# A fitted model's guesses for materials that may not exist

When RhLa$_{8}$Sb$_{2}$ in C2/m, #12 is calculated with ML-r²SCAN, the bulk elastic modulus is 40 GPa.